Compound, Symmetry, Method, Rms Fermi velocity [×10⁵ m/s]
Ca3Sc2Ga, P-3, ML-r2SCAN, 2.34
TiNi5Al2, I4/mmm, ML-r2SCAN, 3.52
HfNbNSn, "P-6m2, no. 187", ML-r2SCAN, 6.47
Y2Cu3Al9, "C2/c, no. 15", ML-r2SCAN, 4.10
Zr6Ta2Ti2InRh4, Cm, ML-r2SCAN, 2.72
Sr3Ir2I, C2/c, ML-r2SCAN, 2.77
NbAg6Ir5, "Cmmm, no. 65", ML-r2SCAN, 4.25
VIrGa, Cmcm, ML-r2SCAN, 3.77
Pd3Pt2Sb2, C2/m, ML-r2SCAN, 6.24
Sr9Ge3N2, "P4/m, no. 83", ML-r2SCAN, 2.41
Ca3Pd7Pt2, "R-3m, no. 166", ML-r2SCAN, 2.77
U3CuGe6Pt13, "P-3m1, no. 164", ML-r2SCAN, 2.44